crystal	symmetry	system	functional	remark	result
amorphous Zr15.2Si10.6Ta6.5O67.7	-	-	ML-r²SCAN with HSE06's shift	a learned potential made the glass; this method failed a lab check	index of refraction (n) for 633 nm light 1.929
Sn(SSiN)F	Pnma	-	ML-r²SCAN+rVV10 shifted to the HSE06 gap	-	birefringence value (Δn) at λ = 589 nm 0.207
Ba2AlZn4InAu2	Cmcm, No. 63	-	ML-r²SCAN	-	optical absorption per unit volume of a small spherical particle in water between 700 and 1350 nm 5.08 μm²/μm³
KHgF3	Pm-3m, No. 221	-	ML-r²SCAN	-	reflectance R (hν < Eg) 0.0583
Cs3SbO3Se	P21/m, No. 11	-	ML-r²SCAN+rVV10	-	predicted direct band gap 3.06 eV
LaCuAs2	P4/nmm	-	ML-r²SCAN	-	interband imaginary permittivity ε″ at 1.5 eV 7.4
ZrRh3Au2	P-3m1	-	ML-r²SCAN	-	interband imaginary permittivity ε″ at 1.25 eV 37.2
Re(0001) covered by Ta2C(10-10)	-	-	ML-r²SCAN+rVV10	-	minimum atom–atom distance between film and substrate 2.33 Å
Sc2Ru4GaSi3	P-4m2	neutral Si vacancy, Si-rich	ML-r²SCAN	-	ΔEf without atomic relaxation 3.63 eV
Ag3TaTe2S2	Cmm2, No. 35	-	ML-r²SCAN	-	Frohlich coupling strength for holes 0.250
AsHS2	Cc, No. 9	sulfur vacancy defect	ML-DD-RSH-CAM	further charges may be stable	(0/-) defect level below the bottom of the conduction band 0.87 eV
Na2ZnSe2	Ibam	-	ML-r²SCAN+rVV10 shifted to the HSE06 gap	-	nc(589 nm) 2.37